Estimates from a network trained on simulations for real and hypothetical materials (not first-principles results):

Formula	Space group	Theory	Result
CdSr3O4	Pm-3m	ML-r²SCAN	Fröhlich electron-phonon coupling parameter for holes 4
SrCe4Ge2	R-3m	ML-r²SCAN	⟨ε_2^inter⟩ (800–2500 nm) 27
MgRbBO3	P213	ML-r²SCAN	rate of change of the band gap with pressure 106 meV/GPa
Pt9Co2Fe	P4/mmm	ML-r²SCAN	imaginary relative permittivity (2nk) at 633 nm 33